Rough figures, taken from calculations and perturbed at random

Cl interstitial, q = +1 in Ge in Fd-3m (diamond-cubic) was studied in approximate r2SCAN, where its activation energy for migration (in all three dimensions) equals 1.75 eV.
Within approximate HSE06, He_int, q = 0 in C (diamond-cubic) is found to have a kinetic barrier to long-range diffusion (in all three dimensions) of 2.23 eV.